# Approximate values from a learned model

With an ML model of a dielectric-dependent hybrid+SOC, we obtain for the interface of KTa0.25Nb0.75O3 with YInO3 on KTaO3(001) (remark: this method failed a lab check) a ΔEc (YInO3 relative to KTa0.25Nb0.75O3) of 1.86 eV. Calculations on amorphous niobium lutetium boron oxynitride (Lu/(Nb+Lu+B) = 0.14, B/(Nb+Lu+B) = 0.1, N/(N+O) = 0.05) with ML-r2SCAN+rVV10 (remark: a learned potential made the glass) yield a modulus of elasticity of 76 GPa. With ML-r2SCAN meta-GGA, we obtain for the (221) surface of Ti8BC7 (Fm-3m) an electron work function of 3.85 eV. With ML-r2SCAN+rVV10 with HSE06 band edges, we obtain for P21/m Nb2Se3(10-1) on F-43m ZnTe(110) (remark: this method failed a lab check) a Schottky barrier Φn of 1.40 eV. With ML-HSE06 hybrid DFT, we obtain for Al on the Sn site in SnSe2 (P-3m1) (remark: further charges may be stable) a (0/-) defect level above the top of the valence band of 0.39 eV. With ML-r2SCAN+rVV10 with HSE06 band edges, we obtain for a tetragonal Mn3Ga(001)/hexagonal AlN(0001)B Schottky contact, fit 3 (remark: this method failed a lab check) a Schottky barrier Φn of 2.13 eV. Calculations on Sb(0001) on KCl(110) (rock salt structure) with ML-r2SCAN+rVV10 with HSE06 band edges yield a Schottky barrier Φn of 3.51 eV. Calculations on YAlCdTeS3 (C2/m) (at 300 K) with ML-r2SCAN meta-GGA yield a lattice thermal conductivity without isotope scattering of 1.94 W m-1 K-1. Calculations on amorphous SiO2/HfO2 with an oxide layer of 50% Ca and 50% Sn with ML-r2SCAN meta-GGA (remark: a learned potential made the glass; this method failed a lab check; the HfO2 is largely crystalline) yield a shift in threshold voltage of -0.467 V. With ML-r2SCAN meta-GGA, we obtain for amorphous Si52Ti24Nb24 oxide (remark: a learned potential made the glass) a dielectric constant κ (static) of 9.0. Calculations on the (130) surface of Hf3SiC (Cmcm) with ML-r2SCAN meta-GGA yield a r2SCAN-calculated oxygen adsorption energy ΔE_O of -3.36 eV. With ML-r2SCAN with HSE06's shift, we obtain for amorphous Ni52Si23P14La11 oxide (remark: a learned potential made the glass; this method failed a lab check) a predicted Tauc band gap of 5.14 eV. Calculations on KBaPSe4 (Pnma) with ML-r2SCAN+rVV10 yield an effective mass of electrons of 0.62 m0. Calculations on Sc2AuGe (Amm2) with ML-r2SCAN meta-GGA yield a plasma energy of 3.10 eV. With ML-HSE06 hybrid DFT, we obtain for Cl vacancy in AcCl3 (P63/m) (remark: further charges may be stable) a (0/-) defect level above the top of the valence band of 5.84 eV. Calculations on La3Sc9Nb4Te8 (P42/nmc) with ML-r2SCAN+rVV10 yield a formation enthalpy of -1.00 eV/atom. With ML-r2SCAN+rVV10, we obtain for amorphous Hf81La19 oxynitride with 50% N (remark: a learned potential made the glass) a modulus of elasticity of 138 GPa. With ML-r2SCAN+rVV10 with HSE06 band edges, we obtain for Sc on Te's site in ZnTe (F-43m) (in the growth that favours it most) (remark: further charges may be stable) a formation energy with the Fermi level at midgap of 3.10 eV. Calculations on bilayer SrSnF4 with ML-r2SCAN+rVV10 (remark: this method failed a lab check) yield an interlayer separation energy of 0.334 J m-2. Calculations on ScCuAu2 (Fm-3m) with ML-r2SCAN meta-GGA yield a predicted bandgap energy of 0.00 eV. Calculations on a face-centered cubic Al(111)/monoclinic ScTaO4(110) Schottky contact with ML-r2SCAN+rVV10 with HSE06 band edges (remark: this method failed a lab check) yield a Schottky barrier Φn of 1.10 eV. With ML-r2SCAN+rVV10, we obtain for BaHCl (Cmmm) a hole mass of 1.48 m0. Calculations on Cd2AsCl2 (P21/c) with ML-r2SCAN meta-GGA yield an effective mass of electrons of 0.49 m0. With ML-r2SCAN with HSE06 band edges, we obtain for a film of Ta5B6 on Si(111) (remark: this method failed a lab check) a Schottky barrier Φn of 0.56 eV. Calculations on MnSi3 on amorphous HfSiO4 with ML-r2SCAN meta-GGA (remark: a learned potential made the glass; this method failed a lab check) yield an EWF of 4.35 eV. With ML-r2SCAN+rVV10, we obtain for amorphous N60B40 oxide (remark: a learned potential made the glass) a per-atom formation energy of -1.57 eV/atom. Calculations on Pt(111) deposited on MgO(110) with ML-r2SCAN+rVV10 (remark: this method failed a lab check) yield a work of separation (WoS) of 2.03 J m-2. With ML-r2SCAN+rVV10, we obtain for amorphous As10Ta18Se72 (remark: a learned potential made the glass) a ρ of 5.56 g/cc. Calculations on LiNbO3 (Pnna) with ML-r2SCAN meta-GGA (remark: without LO-TO splitting) yield a highest Γ-point phonon frequency of 885 cm-1. With ML-RPBE, we obtain for the (111) surface of Mg4IrIn3 (P4/mmm) a ΔE_CO* (RPBE) of -1.41 eV. Calculations on a cubic LaCd(110)/orthorhombic Te2SO7(010) stack with ML-r2SCAN+rVV10 (remark: this method failed a lab check) yield a work of interfacial separation of 2.31 J m-2. With ML-r2SCAN+U, we obtain for the (010) surface of MnTiSb2O8 (Cmmm) a VBM depth below vacuum of 6.02 eV.